{"compound": "BeMoSiO6", "space_group": "P1", "system": "(321) surface, from the bulk band edges", "method": "ML-HSE06", "ionization potential (IP) [eV]": 9.60}